Estimated by a model fitted to DFT

β-Ga2O3 (space group C2/m), first-neighbour pair formed by the As_Ga substitutional defect and substitutional N on the O site | ML-predicted HSE06 | binding energy for As_Ga(+2) + N_O(+1) → As_Ga–N_O(+3): -0.53 eV
monoclinic ZrO2, F_i-Fe_i pair | ML-predicted HSE06 | binding energy of the pair in charge state 0: 0.46 eV
o-HfO2 (space group Pca21), lutetium on the hafnium site next to sulfur in place of one oxygen atom | estimated HSE06 | binding energy (positive if they attract) (Lu_Hf(-1) + S_O(+6) → Lu_Hf–S_O(+5)): 1.39 eV
In0.5Ga0.5As, with In and Ga in alternate (001) planes (the real alloy is mostly random), complex of substitutional Ta on the In site and Ge occupying one Ga site at nearest-neighbour separation | ML-predicted HSE06 | binding energy (Fermi level at the valence band's top): -0.54 eV
rock-salt MgO, nearest-neighbour pair of an interstitial K atom and an interstitial Fe atom | ML-HSE06 | binding energy for E_F pinned at the valence band's top: -1.07 eV
zinc-blende ZnS, Hf at a site normally held by Zn and the V_Zn defect side by side | surrogate HSE06 | binding energy (positive if they attract) (Hf_Zn(+2) + v_Zn(-2) → Hf_Zn–v_Zn(0)): 1.9 eV
zinc-blende AlAs, C on the As sublattice in the first coordination shell of the Cd_Al substitutional defect | ML-HSE06 | binding energy for C_As(-1) + Cd_Al(-1) → C_As–Cd_Al(-2): -0.33 eV
hafnon (HfSiO4), Ta on Hf's site next to Y on Hf's site | ML-predicted HSE06 | fixed-charge binding energy for Ta_Hf(-3) + Y_Hf(-1) → Ta_Hf–Y_Hf(-4): -0.77 eV
ceria (CeO2) (space group Fm-3m), Ba_Ce-N_O pair | ML-estimated HSE06 | binding energy with pair and constituents neutral: 2.49 eV
wurtzite GaN, Ca on Ga's site next to interstitial Cl | surrogate HSE06 | pair binding energy at total charge -2: 0.24 eV
α-quartz SiO2, complex of Te at an O site and Te at an O site | ML-estimated HSE06 | association energy for Te_O(+1) + Te_O(+2) → Te_O–Te_O(+3): 0.74 eV
zinc-blende GaSb, F_Sb-C_i complex | ML-estimated HSE06 | binding energy of the neutral pair: 1.95 eV
cubic GaAs, Cl at an interstitial site directly beside the Be_i defect | surrogate HSE06 | defect-pair binding energy for Be_i(+2) + Cl_i(+1) → Be_i–Cl_i(+3): -0.18 eV
alpha-quartz GeO2 (space group P3121), complex of a F_O substitution and a Sr_Ge substitution | ML-predicted HSE06 | binding energy at E_F = the host's own trapped hole's level: 0.49 eV
θ-Al2O3, F on O's site next to Nb on Al's site | ML-estimated HSE06 | binding energy for E_F pinned at mid-gap: -0.51 eV
cubic In2O3, vacancy of In next to a vacancy of In | estimated HSE06 | binding energy (attraction positive) for v_In(-1) + v_In(0) → v_In–v_In(-1): 1.48 eV
4H-SiC, Se occupying one Si site and Cl at an interstitial site on neighbouring sites | ML-estimated HSE06 | binding energy (positive if they attract) (between neutral defects): 1.79 eV
wurtzite ZnO, Be_Zn-Cu_Zn pair | ML-HSE06 | reaction energy gain for Be_Zn(0) + Cu_Zn(+1) → Be_Zn–Cu_Zn(+1): 0.13 eV
rhombohedral perovskite LaAlO3, single Li atom replacing Al in the first coordination shell of one Li atom in place of a host La atom | ML-HSE06 | binding energy (positive if they attract) (Li_Al(0) + Li_La(-2) → Li_Al–Li_La(-2)): 0.92 eV
cubic BAs, K at a B site next to Sr replacing a B atom | ML-estimated HSE06 | binding energy for K_B(-2) + Sr_B(-1) → K_B–Sr_B(-3): -0.53 eV
h-BN, Ca on B's site next to Mg on B's site | ML-predicted HSE06 | binding energy evaluated at the valence band's top: 1.57 eV
zinc-blende InP (space group F-43m), 1NN complex of the S_P substitutional defect with Sr at a site normally held by In | ML-HSE06 | binding energy when E_F lies at the valence band's top: 0.52 eV
C (space group Fd-3m), nearest-neighbor pair of Mo substituting for C and Cr substituting for C | estimated HSE06 | binding energy of the complex formed via Cr_C(0) + Mo_C(0) → Cr_C–Mo_C(0): 2.08 eV
HfZrO4 (space group Pc), B_Hf-V_O pair, an ordered alloy | ML-predicted HSE06 | binding energy associated with B_Hf(-2) + v_O(-1) → B_Hf–v_O(-3): 0.85 eV